Estimates from a network trained on simulations for possibly hypothetical materials (not first-principles results):

Compound, Symmetry, System, Functional, Remark, Result
LaYCuGa, F-43m, -, ML-r2SCAN, -, plasma frequency 3.13 eV
Ba4Sn3O10, I4/mmm, La on Ba's site, ML-DD-RSH-CAM, further charges may be stable, transition level above valence band (+1/0) 4.41 eV
Ba3Bi4As2F36(100) slab, Fdd2, from the bulk band edges, ML-HSE06, -, ionization potential 10.92 eV
Si(100)/LaRhO3(001) heterostructure, -, -, ML-r²SCAN+rVV10 with HSE06 band edges, -, valence offset (film less substrate) 0.93 eV
MnFe2Co(110) slab, F-43m, -, ML-r2SCAN, -, surface energy 2.33 J/m²
film of GeO1.71N0.19 on In2AsP, -, -, ML-r²SCAN with hybrid band edges, a learned potential made the glass; this method failed a lab check, electron barrier 1.67 eV
Ca6Sn3O11(OH)2, P-1, -, ML-r2SCAN, -, shear modulus 50 GPa
1L-MoSi2N4 on a NiAl(110) electrode, -, -, ML-r²SCAN+rVV10 with HSE06 band edges, this method failed a lab check, electron barrier 1.02 eV
LiPtGe, Pnma, -, ML-r2SCAN, -, plasma frequency 5.07 eV
AlSbTeS2, Cmc21, Te vacancy, ML-r²SCAN+rVV10 with HSE06 band edges, further charges may be stable, transition level above valence band (0/-1) 1.15 eV
Li3WO4, P2/c, -, ML-r2SCAN, -, mean electron mass 4.2 electron masses
Al3Zn2InO8, P1, -, ML-r2SCAN, -, hole mass 3.3 m_e
K3CS3Cl, R-3c, -, ML-r2SCAN, -, electronic permittivity by r2SCAN 2.88
junction between β-Al1.25In0.25Ga0.5O3 and β-(Al0.25Ga0.75)2O3 on a (010) β-In0.25Ga1.75O3 substrate, -, -, an ML model of a dielectric-dependent hybrid with spin–orbit coupling, this method failed a lab check, hole barrier from the first layer into the second -0.23 eV
YAl5Si3N10, C2/c, -, ML-r2SCAN, -, energy of formation -1.48 eV per atom
Tl3RbK4Br8, R-3m, -, ML-r²SCAN+rVV10, -, hole mass 2.73 m_e
junction between PbHf0.75Ge0.25O3 and BiYO3 on a (001) PbHf0.75Sn0.25O3 substrate, -, -, an ML model of a dielectric-dependent hybrid with spin–orbit coupling, this method failed a lab check, hole barrier from the first layer into the second -0.36 eV
Gd3MgAlS7, P63, -, ML-evGW0, -, predicted band gap 4.03 eV
TiNbSnC(0001) slab, P-3m1, -, ML-r2SCAN, -, surface energy 1.73 J/m²
NdSe(100) deposited on La2Zr2O7(110), -, -, ML-r²SCAN+rVV10 with HSE06 band edges, this method failed a lab check; 4f levels left out, electron barrier 0.95 eV
TiH2(112)/TaMoN(001), -, -, ML-r²SCAN+rVV10, this method failed a lab check, work of separation 2.51 J/m²
Tl2BeSiTe4, I-42m, -, ML-r²SCAN+rVV10, -, mean electron mass 0.35 electron masses
HfIr3–ZnTe(001) interface, -, -, ML-r2SCAN, -, interface energy 1.02 J/m²
Fr2Rb2OI2, I4/mmm, -, ML-r²SCAN+rVV10, -, mean electron mass 0.33 electron masses